ML-r2SCAN+U predicts that Mg$_{6}$MnW$_{5}$O$_{20}$ (#225) has a minimum lattice thermal conductivity of 1.54 W/mK.